ML-r²SCAN predicts that NbNiRhIn (space group F4̄3m) has an estimated band gap of 0.0 eV.